| formula | theory | remark | electron barrier from the first layer into the second [eV] |
|---|---|---|---|
| In0.75Al0.25P/In0.0625Al0.9375Sb on In0.875Ga0.125P(110) | ML-HSE06 + SOC | this method failed a lab check | 0.05 |
| GaSb–ZnSe heterointerface, (001) orientation, at the in-plane lattice constant of In₀.₅Al₀.₅As | ML-HSE06 + SOC | this method failed a lab check | -0.33 |
| CdTe₀.₉₃₇₅S₀.₀₆₂₅–MgTe₀.₆₈₇₅S₀.₃₁₂₅ heterointerface, (001) orientation, at the in-plane lattice constant of Hg₀.₂₅Zn₀.₇₅Te | ML-HSE06 + SOC | this method failed a lab check | 0.84 |
| CdS0.0625Se0.3125Te0.625/ZnSe0.375Te0.625 on Zn0.5Cd0.5Te(001) | ML-HSE06 + SOC | this method failed a lab check | 0.45 |
| In₀.₂₅Al₀.₆₈₇₅Ga₀.₀₆₂₅As₀.₄₃₇₅P₀.₅₆₂₅–AlP₀.₈₇₅As₀.₁₂₅ heterointerface, (001) orientation, at the in-plane lattice constant of GaAs | ML-HSE06 + SOC | this method failed a lab check | -0.39 |
| Al₀.₈₁₂₅In₀.₁₈₇₅N–InN heterointerface, (0001) orientation, at the in-plane lattice constant of Al₀.₆₂₅Ga₀.₃₇₅N | ML-HSE06 + SOC | this method failed a lab check | -1.57 |
| Si0.21875Ge0.78125/Si0.3125Ge0.6875 on Si0.5Ge0.5(001) | ML-HSE06 + SOC | this method failed a lab check | -0.04 |
| CdTe₀.₂₅S₀.₇₅–In₀.₁₂₅Al₀.₇₅Ga₀.₁₂₅As₀.₅Sb₀.₅ heterointerface, (001) orientation, at the in-plane lattice constant of InP | ML-HSE06 + SOC | this method failed a lab check | 1.05 |
| Ga₀.₈₇₅In₀.₁₂₅As–InP₀.₁₈₇₅As₀.₈₁₂₅ heterointerface, (001) orientation, at the in-plane lattice constant of GaSb | ML-HSE06 + SOC | this method failed a lab check | -0.03 |
| AlP/GaAs0.4375P0.5625 on GaP(001) | ML-HSE06 + SOC | this method failed a lab check | 0.61 |
| In0.9375Al0.0625Sb/MgTe on CdTe(110) | ML-HSE06 + SOC | this method failed a lab check | 1.25 |
| InP–Hg₀.₃₁₂₅Zn₀.₆₈₇₅S₀.₅Se₀.₁₂₅Te₀.₃₇₅ heterointerface, (001) orientation, at the in-plane lattice constant of InP | ML-HSE06 + SOC | this method failed a lab check | -0.07 |
| Ga₀.₄₃₇₅In₀.₅₆₂₅As–ZnSe heterointerface, (110) orientation, at the in-plane lattice constant of GaAs₀.₇₅Sb₀.₂₅ | ML-HSE06 + SOC | this method failed a lab check | 0.39 |
| GaP/AlAs0.75Sb0.25 on GaAs(110) | ML-HSE06 + SOC | this method failed a lab check | -0.18 |
| Ge₀.₉₃₇₅Si₀.₀₆₂₅–Si heterointerface, (110) orientation, at the in-plane lattice constant of Ge | ML-HSE06 + SOC | this method failed a lab check | -0.44 |
| Sn₀.₁₂₅Ge₀.₈₇₅–Ge₀.₁₅₆₂₅Si₀.₈₄₃₇₅ heterointerface, (001) orientation, at the in-plane lattice constant of Si | ML-HSE06 + SOC | this method failed a lab check | -0.21 |
| Ga₀.₈₁₂₅In₀.₁₈₇₅As–Ga₀.₃₁₂₅In₀.₆₈₇₅P heterointerface, (001) orientation, at the in-plane lattice constant of InP | ML-HSE06 + SOC | this method failed a lab check | 0.30 |
| In₀.₅₆₂₅Ga₀.₄₃₇₅As₀.₀₆₂₅Sb₀.₉₃₇₅–Mg₀.₃₁₂₅Zn₀.₆₈₇₅S heterointerface, (110) orientation, at the in-plane lattice constant of GaSb | ML-HSE06 + SOC | this method failed a lab check | -0.20 |
| Ga₀.₆₈₇₅Al₀.₃₁₂₅P–In₀.₃₁₂₅Ga₀.₆₈₇₅P₀.₁₂₅Sb₀.₈₇₅ heterointerface, (001) orientation, at the in-plane lattice constant of GaAs | ML-HSE06 + SOC | this method failed a lab check | 0.00 |
| Mg₀.₄₃₇₅Hg₀.₅₆₂₅Se–Mg₀.₆₈₇₅Hg₀.₃₁₂₅Se heterointerface, (001) orientation, at the in-plane lattice constant of Zn₀.₁₂₅Cd₀.₈₇₅Se | ML-HSE06 + SOC | this method failed a lab check | 0.50 |
| In₀.₄₃₇₅Al₀.₅₆₂₅As₀.₃₇₅Sb₀.₆₂₅–Ga₀.₂₅Al₀.₇₅Sb heterointerface, (001) orientation, at the in-plane lattice constant of GaAs₀.₀₆₂₅Sb₀.₉₃₇₅ | ML-HSE06 + SOC | this method failed a lab check | 0.32 |
| AlAs–In₀.₆₈₇₅Ga₀.₃₁₂₅As₀.₃₇₅P₀.₆₂₅ heterointerface, (110) orientation, at the in-plane lattice constant of AlAs₀.₅Sb₀.₅ | ML-HSE06 + SOC | this method failed a lab check | -0.58 |
| GaAs–Hg₀.₃₁₂₅Zn₀.₆₈₇₅S₀.₉₃₇₅Se₀.₀₆₂₅ heterointerface, (110) orientation, at the in-plane lattice constant of Ge | ML-HSE06 + SOC | this method failed a lab check | -0.51 |
| Ge₀.₈₄₃₇₅Si₀.₁₅₆₂₅–Ge₀.₁₅₆₂₅Si₀.₈₄₃₇₅ heterointerface, (110) orientation, at the in-plane lattice constant of GaAs | ML-HSE06 + SOC | this method failed a lab check | -0.37 |